Estimates, from a fitted model

Each compound, then its ML-estimated bulk modulus K [GPa]
Fe1 Ga2 125
Sn2BrF3 17.9
Ni71C29 215
LaMn0.1Ga0.9O3 171
Ba2 C3 36.2
Al1 C4 Ge1 Ti6 166
Ga8 Hf3 Nb1 115
Ge(Mo3S4)2 (R-3) 85
Ag6 As1 Ni6 P4 122
Mg3Sb1.98Te0.02 (P-3m1, No. 164) 38.7
P1 Ru3 268
B3 Ca2 89
Bi3 Cl1 I1 26.5
Mo1 O4 Sn1 200
Ag1 Cd1 S2 Tl1 41.9
Nd0.8Pr0.2H3O3 66
NaLa(CO3)2 72
Lu4FeB13 191
Mo2 S6 Ti1 57
Hg1 Lu2 Se4 64
Ge1 O3 Zn1 195
Ge1 Mn1 S3 (R-3, No. 148) 37.6
LaTbO3 143
Sb7 W3 123
Sb1.8Bi0.24Se0.296S2.664 (Pnma, No. 62) 31.8
Ba0.92Ni4Sb1.83Sn10.17 81
RbGaBi 23.5
NaSc0.995Cr0.005SiO4 113
LaFePO0.98F0.02 98
PtBr 29.7
Os0.21Ir0.79 363
Ni3 Si4 162